Estimated by a model fitted to DFT

{"formula": "Cu3Ge(001)/RbI(100)", "xc": "ML-r2SCAN+rVV10", "remark": "this method failed a lab check: work of separation", "work of separation [J/m²]": 0.39}
{"formula": "V3Sb(111)/Pt2Si(101)", "xc": "ML-r2SCAN+rVV10", "work of separation [J/m²]": 4.1}
{"formula": "C2/m CoGe(100) on Pca21 ZrO2(110)", "xc": "ML-r2SCAN+rVV10", "remark": "this method failed a lab check: work of separation", "work of separation [J/m²]": 1.75}
{"formula": "WC(10-10)/MnIr(110)", "xc": "ML-r2SCAN+rVV10", "work of separation [J/m²]": 4.49}
{"formula": "Ag(100)/TlInTe2(100)", "xc": "ML-r2SCAN+rVV10", "remark": "this method failed a lab check: work of separation", "work of separation [J/m²]": 0.74}
{"formula": "P-3m1 CaMg2As2(0001) on Fm-3m BaF2(111)", "xc": "ML-r2SCAN+rVV10", "work of separation [J/m²]": 1.2}
{"formula": "I4/mcm Mo2B(101) on Cmcm Gd3NbO7(100)", "xc": "ML-r2SCAN+rVV10", "remark": "this method failed a lab check: work of separation", "work of separation [J/m²]": 1.96}
{"formula": "CoSn(0001)/Cu3Al(100)", "xc": "ML-r2SCAN+rVV10", "work of separation [J/m²]": 3.77}
{"formula": "CoSn2(100)/Ti8C5(0001)", "xc": "ML-r2SCAN+rVV10", "work of separation [J/m²]": 3.02}
{"formula": "I4/mcm W5Si3(110) on Pnma Ni3B(010)", "xc": "ML-r2SCAN+rVV10", "work of separation [J/m²]": 5.56}
{"formula": "Pm-3m AuZn(110) on I4/mmm Ca4As2O(001)", "xc": "ML-r2SCAN+rVV10", "remark": "this method failed a lab check: work of separation", "work of separation [J/m²]": 1.25}
{"formula": "ZrGe(010)/TiO2(101) [I4_1/amd]", "xc": "ML-r2SCAN+rVV10", "remark": "this method failed a lab check: work of separation", "work of separation [J/m²]": 1.6}